Surrogate-model predictions

crystal  space group  case  method  result
wurtzite AlN  P63mc  C on Al's site next to K on Al's site  ML-predicted DFT-HSE06  binding energy (positive if they attract) (between neutral defects) 4.59 eV
hexagonal La2O3  P-3m1  Ti on La's site next to interstitial Cu  surrogate DFT-HSE06  binding energy (positive if they attract) (Ti_La(+1) + Cu_i(+2) → Ti_La–Cu_i(+3)) 0.38 eV
monoclinic HfO2  P21/c  B on Hf's site next to N on O's site  estimated DFT-HSE06  binding energy (positive if they attract) (B_Hf(-1) + N_O(+4) → B_Hf–N_O(+3)) 3.96 eV
β-Ga2O3  C2/m, monoclinic  Si_O–Nb_Ga  estimated DFT-HSE06  binding energy (positive if they attract) (between neutral defects) 1.79 eV
c-Si  -  Fe_i–Cr_i  ML-predicted DFT-HSE06  binding energy (positive if they attract) (Cr_i(0) + Fe_i(0) → Cr_i–Fe_i(0)) 0.56 eV
wurtzite GaN  P63mc, hexagonal  Te_N–Mn_Ga  ML-DFT-HSE06  binding energy (positive if they attract) (Fermi level at the valence band's top) -0.01 eV
rutile GeO2  -  Li_i–V_Ge  estimated DFT-HSE06  binding energy (positive if they attract) (between neutral defects) 4.18 eV
zinc-blende InP  F-43m, cubic  W_In–Si_In  surrogate DFT-HSE06  binding energy (positive if they attract) (between neutral defects) 0.06 eV